{"formula": "MgH2F6", "sg": "C2/c", "xc": "ML-optB86b-vdW", "net magnetization [μ_B/atom]": 0.000}